| Compound | Functional | Mass per unit volume [g/cc] |
|---|---|---|
| non-crystalline La₀.₅₈Si₀.₁₈Ta₀.₁₂Mg₀.₁₂O₁.₂N₀.₃ | an ML model of a learned potential | 5.77 |
| non-crystalline 64.6SiO₂-26.6Y₂O₃-8.9SrO (mol%) | an ML model of a learned potential | 3.76 |
| amorphous La50As45Ti5 oxide | an ML model of a learned potential | 5.11 |
| amorphous La76Si21Sr3 oxide | an ML model of a learned potential | 5.51 |
| non-crystalline Si₄₆S₅₄ | an ML model of a learned potential | 1.88 |
| amorphous S61Sc39 oxynitride with 9% N | an ML model of a learned potential | 3.21 |
| non-crystalline Si₁₅Te₈₅ | an ML model of a learned potential | 5.14 |
| non-crystalline Ge₁₆Ga₆Y₆Se₇₂ | an ML model of a learned potential | 4.20 |
| non-crystalline 44.3Al₂O₃-35.1MgO-8.4Ta₂O₅-12.2SiO₂ (mol%) | an ML model of a learned potential | 3.68 |
| amorphous Ge28Ga14Se31Te27 | an ML model of a learned potential | 4.94 |
| amorphous Si62Mg38 oxynitride with 6% N | an ML model of a learned potential | 2.55 |
| amorphous Si89Ti6Mg5 oxynitride with 5% N | an ML model of a learned potential | 2.28 |
| non-crystalline Sb₃₂Si₂₀Ge₆Se₄₂ | an ML model of a learned potential | 4.37 |
| non-crystalline 71SiO₂-14.8Al₂O₃-14.2Y₂O₃ (mol%) | an ML model of a learned potential | 3.01 |
| non-crystalline Si₀.₄₇Sr₀.₃₂Mg₀.₂₁O₀.₇₃₅N₀.₄₉ | an ML model of a learned potential | 3.48 |
| non-crystalline 26.9Sc₂O₃-50.7SiO₂-11.9Y₂O₃-10.4Al₂O₃ (mol%) | an ML model of a learned potential | 3.43 |
| non-crystalline 69.5Al₂O₃-30.5TeO₂ (mol%) | an ML model of a learned potential | 3.47 |
| amorphous Al48Y39As9Ta4 oxide | an ML model of a learned potential | 4.28 |
| non-crystalline As₂₀Ge₁₈Te₃₅Se₂₇ | an ML model of a learned potential | 4.77 |
| non-crystalline Sb₃₃Si₂₈S₃₂Te₇ | an ML model of a learned potential | 3.72 |
| amorphous As69Al31 oxynitride with 7% N | an ML model of a learned potential | 3.45 |
| amorphous Ge15S45Se40 | an ML model of a learned potential | 3.07 |
| amorphous Ge26Se55S19 | an ML model of a learned potential | 3.50 |
| amorphous Al58Sb37Y5 oxynitride with 37% N | an ML model of a learned potential | 4.28 |
| non-crystalline Sb₁₆Si₁₈Se₂₈S₃₈ | an ML model of a learned potential | 3.21 |
| amorphous Mg32Al30As31Ti7 oxide | an ML model of a learned potential | 3.37 |
| non-crystalline S₁₄Ge₁₈As₉Se₅₉ | an ML model of a learned potential | 3.70 |
| amorphous Ge17Si12Te58Se13 | an ML model of a learned potential | 4.72 |
| non-crystalline 51SiO₂-42MgO-7TiO₂ (mol%) | an ML model of a learned potential | 2.61 |
| non-crystalline Al₀.₈₄Si₀.₁₆O₁.₃₁₂N₀.₁₇₉ | an ML model of a learned potential | 2.88 |
| non-crystalline Si₁₂Se₈₈ | an ML model of a learned potential | 3.73 |
| non-crystalline Ge₀.₆₁Y₀.₃₉O₁.₅₇₂N₀.₁₅₅ | an ML model of a learned potential | 4.40 |